Estimated by a model fitted to DFT

Compound  Theory  Remark  Result
film of AlTi₄N₃ (0001) (P6₃/mmc) on NbGa₃ (112) (I4/mmm)  ML-estimated r2SCAN+rVV10  -  work per unit area to separate the interface into two free surfaces 4 J m⁻²
Fm-3m Ag(110) on R-3c Al2O3(0001)  ML-estimated r2SCAN+rVV10  this method failed a lab check: work of separation  work per unit area to separate the interface into two free surfaces 1.2 J m⁻²
film of V₃Si (100) (Pm3̄n) on LaP (100) (Fm3̄m)  ML-estimated r2SCAN+rVV10  this method failed a lab check: work of separation  work per unit area to separate the interface into two free surfaces 2 J m⁻²
film of Dy (0001) (P6₃/mmc) on Ni₂Ge (100) (Pnma)  ML-estimated r2SCAN+rVV10  -  work per unit area to separate the interface into two free surfaces 3.3 J m⁻²
La (111) on a V₂C (111) (ζ-Fe2N type) substrate  ML-estimated r2SCAN+rVV10  this method has passed no lab check, and failed one on pairs that react  reversible work per unit area to separate the interface into two free surfaces 2.9 J m⁻²
film of WC (101̄0) (P6̄m2) on AgAlSe₂ (110) (I4̄2d)  ML-estimated r2SCAN+rVV10  this method failed a lab check: work of separation  work per unit area to separate the interface into two free surfaces 1.2 J m⁻²
film of Nb₃B₄ (101) (Immm) on PtSi (101) (Pnma)  ML-estimated r2SCAN+rVV10  -  work per unit area to separate the interface into two free surfaces 3.6 J m⁻²
Pm-3m MgAu(111) on P-3m1 MgI2(0001)  ML-estimated r2SCAN+rVV10  this method failed a lab check: work of separation  work per unit area to separate the interface into two free surfaces 0.3 J m⁻²
film of Cr₃C₂ (100) (Pnma) on Al₂O₃ (100) (C2/m)  ML-estimated r2SCAN+rVV10  this method failed a lab check: work of separation  work per unit area to separate the interface into two free surfaces 1.8 J m⁻²
film of Ir (100) (Fm3̄m) on SrNiF₆ (101̄0) (R3̄m)  ML-estimated r2SCAN+rVV10  this method failed a lab check: work of separation  work per unit area to separate the interface into two free surfaces 1.4 J m⁻²
film of NiAl (110) (Pm3̄m) on V₃S (110) (I4̄2m)  ML-estimated r2SCAN+rVV10  -  work per unit area to separate the interface into two free surfaces 2.8 J m⁻²
film of Ho (0001) (P6₃/mmc) on CuAu₃ (111) (Pm3̄m)  ML-estimated r2SCAN+rVV10  -  work per unit area to separate the interface into two free surfaces 3.4 J m⁻²
Fm-3m TiC(100) on Fm-3m Co2MnSi(110)  ML-estimated r2SCAN+rVV10  -  work per unit area to separate the interface into two free surfaces 2.8 J m⁻²
film of LaS (100) (Fm3̄m) on Sr₂Nb₅O₉ (001) (P4/mmm)  ML-estimated r2SCAN+rVV10  -  work per unit area to separate the interface into two free surfaces 2.1 J m⁻²
film of Dy (0001) (P6₃/mmc) on Y₆WO₁₂ (101̄1) (R3̄)  ML-estimated r2SCAN+rVV10  this method failed a lab check: work of separation  work per unit area to separate the interface into two free surfaces 2.6 J m⁻²
Pb (111) on a WC-terminated W₂C (110) (ζ-Fe2N type) substrate  ML-estimated r2SCAN+rVV10  this method has passed no lab check, and failed one on pairs that react  reversible work per unit area to separate the interface into two free surfaces 1.9 J m⁻²